Surrogate-model predictions

ML-predicted r²SCAN+rVV10 predicts that Fm-3m Pd(110) deposited on I4/mmm K2MgH4(001) (remark: this method failed a lab check: work of separation) has an ideal work of separation (W_sep) of 1.68 J/m².
ML-predicted r²SCAN+rVV10 predicts that Pnma P2O5(100) deposited on R-3m B(11-20) has an ideal work of separation (W_sep) of 1.17 J/m².